Read every value below as a machine-learned estimate of what the stated method would give, not as a calculation or measurement. Some random noise has been added.

The estimated DFT (r2SCAN) number for the work of separation (relaxed separated slabs minus the joined interface, per unit area, with the impurity on its preferred side) of the Ag(111)/sinoite-type Si$_{2}$N$_{2}$O(010) interface after the addition of 1.2e15 atoms/cm² of sulfur (remark: not checked against measurements) is about 0.57 J m⁻².
Estimated r²SCAN+rVV10 relaxed separation work (lower of the values for leaving the impurity on the film or on the substrate) for the interface between Rh(001) and spinel-type ZnGa$_{2}$O$_{4}$(001) containing sulfur impurities at 4.3e14 cm⁻² (remark: this method failed a lab check: a work of adhesion's change between two substrates): 0.5 J m⁻².
Question: For the interface between Mo(110) and Ga$_{2}$O$_{3}$(100) (β-gallia type) containing 2/3 ML of magnesium (remark: this method failed a lab check: a work of adhesion's change between two substrates), what is the work of separation after relaxation in estimated r²SCAN+rVV10? Answer: 1.60 J m⁻².
Entry for the Nb(110)/B-type pentoxide-type Nb$_{2}$O$_{5}$(111) stack with a sheet density of 6.9e14 chlorine atoms per cm² between the layers (remark: this method failed a lab check: a work of adhesion's change between two substrates): estimated r²SCAN+rVV10 relaxed separation work = 0.41 J m⁻².
As for Ag(111) bonded to Ta-terminated TaN(0001) (ε-TaN type) with magnesium at a coverage of 0.38 ML in between (remark: this method has passed no lab check, and failed one on pairs that react), the impurity-modified work of separation with estimated r²SCAN+rVV10 comes out at 2.4 J m⁻².
Estimated DFT (r2SCAN) | the Ga(010)-on-fluorite-type ThO$_{2}$(110) interface carrying 1.1e15 atoms/cm² of hydrogen (remark: not checked against measurements) | work of adhesion (energy per area to part the interface into relaxed surfaces, leaving the impurity where the energy is lower) | 0.5 J m⁻²
For TiSi$_{2}$(111) (C49 type) coated with Au(111), with 6.8e14 atoms/cm² of nitrogen at the boundary (remark: this method has passed no lab check, and failed one on pairs that react), the work of separation (relaxed separated slabs minus the joined interface, per unit area, with the impurity on its preferred side) at the estimated r²SCAN+rVV10 level of theory is 1.3 J m⁻².
With estimated r²SCAN+rVV10, the relaxed separation energy per unit area for the Bi(0001)-on-V-terminated 211 MAX-type V$_{2}$AlC(0001) interface carrying 9.6 atoms/nm² of boron (remark: this method has passed no lab check, and failed one on pairs that react) is about 1.3 J m⁻².
In estimated r²SCAN+rVV10, the work of adhesion (energy per area to part the interface into relaxed surfaces, leaving the impurity where the energy is lower) associated with the TiN(001)/α-MoB-type WB(112) interface with 2.6e14 atoms/cm² of aluminum (remark: this method has passed no lab check, and failed one on pairs that react) is 1.6 J m⁻².
Based on estimated DFT (r2SCAN), the relaxed work of separation (impurity left on the energetically preferred surface) for an overlayer of Rh(001) on spinel-type ZnAl$_{2}$O$_{4}$(001) with fluorine impurities at 9.2e14 cm⁻² at the buried interface (remark: not checked against measurements) is estimated at 0.33 J m⁻².
The estimated r²SCAN+rVV10 result for the relaxed separation energy per unit area of the W(110)/bixbyite-type Sc$_{2}$O$_{3}$(110) interface with sulfur at a dose of 8.8e14 cm^-2 (remark: this method failed a lab check: a work of adhesion's change between two substrates) is 0.51 J m⁻².
